Machine-learning estimates, not calculations

Calculations on one Y atom in place of a host Hf atom immediately neighbouring an empty Hf lattice site in monoclinic HfO2 with ML-estimated HSE06 (remark: shallow levels aren't counted) yield a transition level above valence band (-3/-5) of 2.42 eV.